ML estimates for materials that may not exist (not calculations).

With ML-r²SCAN+rVV10, we obtain for Cu (001)/Sr-terminated cubic perovskite-structured SrVO3 (001) (remark: this method failed a lab check) a work of separation of 1.0 J/m^2. Calculations on Al3Sc (111)/O-terminated delafossite-structured PtCoO2 (0001) with ML-r²SCAN+rVV10 (remark: this method failed a lab check) yield a work of separation of 4.3 J/m^2. With ML-r²SCAN+rVV10, we obtain for W (110)/zinc blende-structured BAs (110) (remark: this method failed a lab check) a work of separation of 3.3 J/m^2. Calculations on Cr (110)/GeO2 (100) (rutile type) with ML-r²SCAN+rVV10 (remark: this method failed a lab check) yield a work of separation of 2.8 J/m^2.